Rough figures, taken from calculations and perturbed at random.

With the approximate DFT (r2SCAN) functional, the top of the highest hop in which the guest moves for vacancy-mediated Co diffusion on the Ti sublattice in TiC (Fm-3m, rock-salt) (remark: The search reached its limit of time before it had tried every likely hop, so a lower path is likelier than usual; The C atoms round a vacancy of Ti can bond to each other in many ways, of which a search meets only some) works out to about 5.80 eV.
What does approximate DFT (r2SCAN) give for the top of the highest hop in which the guest moves of vacancy-mediated Ga diffusion on the Ti sublattice in TiO₂ (I4₁/amd, anatase, charge state -5) (remark: The guest and the vacancy have formal charges of one sign, so they may repel, and be kept together only by the definition)? 2.05 eV.
Property: top of the highest hop in which the guest moves; system: Zr migration by the vacancy mechanism in InP (F-43m, zinc-blende, on In's site, paired with a vacancy of In, charge -2); approximate hybrid DFT (HSE06) value: about 0.3 eV.
We report the approximate DFT (r2SCAN) top of the highest hop in which the guest moves for vacancy-mediated Nb diffusion on the Ti sublattice in Ti (P6₃/mmc, hcp) as 0.30 eV.
Based on approximate hybrid DFT (HSE06), the top of the highest hop in which the guest moves for vacancy-mediated Ga diffusion on the Si sublattice in SiC (P6₃mc, 4H, charge state -1, unpaired electrons: 2) is estimated at 4.30 eV.
The approximate DFT (r2SCAN) value of the top of the highest hop in which the guest moves for vacancy-mediated vanadium diffusion on the Ta sublattice in TaN (P-6m2, WC-type) is about 3.35 eV.
Within the approximate DFT (r2SCAN) approximation, the top of the highest hop in which the guest moves for N migration by the vacancy mechanism in TiO2 (P42/mnm, rutile, on O's site, paired with a vacancy of O, charge +1) (remark: The test that the top is a first-order saddle didn't settle) takes the value 1.24 eV.
The approximate DFT (r2SCAN) result for the top of the highest hop in which the guest moves of Sn migration by the vacancy mechanism in W (Im-3m, bcc, on W's site, paired with a vacancy of W) is 0.3 eV.
For a system consisting of vacancy-mediated Na diffusion on the Zn sublattice in ZnO (charge state -3) (remark: The guest and the vacancy have formal charges of one sign, so they may repel, and be kept together only by the definition), the approximate hybrid DFT (HSE06) top of the highest hop in which the guest moves is about 0.3 eV.
The top of the highest hop in which the guest moves that approximate hybrid DFT (HSE06) assigns to vacancy-mediated Se diffusion on the S sublattice in WS₂ (P6₃/mmc, bulk 2H, charge state 0) (remark: At the highest saddle the closed shell isn't the lowest electronic state; If the spin changes on the way, to 2 unpaired electrons, the barrier in r2SCAN could be as low as 3.18 eV; If the spin changes on the way, to 2 unpaired electrons, the barrier in HSE06 could be as low as 3.23 eV) is about 2.80 eV.
We report the approximate hybrid DFT (HSE06) top of the highest hop in which the guest moves for vacancy-mediated Cl diffusion on the F sublattice in CaF₂ (Fm-3m, fluorite-type, charge state +1) as 0.3 eV.
Property: top of the highest hop in which the guest moves; system: vacancy-mediated Ge diffusion on the Al sublattice in AlN (charge state -2); approximate hybrid DFT (HSE06) value: about 2.81 eV.
[approximate DFT (r2SCAN)] The top of the highest hop in which the guest moves for vacancy-mediated Ge diffusion on the Co sublattice in Co (P6₃/mmc, hcp) is 0.6 eV.
Approximate hybrid DFT (HSE06) top of the highest hop in which the guest moves for vacancy-mediated Zn diffusion on the Mg sublattice in MgO (charge state -2) (remark: 1 of the search's elastic bands or relaxations gave no result, which could hide a lower path): 1.2 eV.
Entry for vacancy-mediated Ti diffusion on the Pt sublattice in Pt (remark: The lowest form has the vacancy as far from the guest as the definition allows, so they may repel, and be kept together only by the definition): approximate DFT (r2SCAN) top of the highest hop in which the guest moves = about 1.5 eV.
The approximate hybrid DFT (HSE06) prediction for the top of the highest hop in which the guest moves of vacancy-mediated Ti diffusion on the Mg sublattice in MgO (charge state 0) is 2.78 eV.
